Machine-learning estimates, not calculations

formula, symmetry, system, theory, result
AlN (aluminum nitride), -, "interstitial argon (Ar_i) diffusion, charge state 0", ML-predicted HSE, migration barrier 1.07 eV
HfO2, Pca21, Nb on Hf's site next to Ta on Hf's site, ML-estimated HSE, E_b for (Nb_Hf-Ta_Hf)^{×} from Nb_Hf′ + Ta_Hf^{•} (> 0 is attractive) 0.34 eV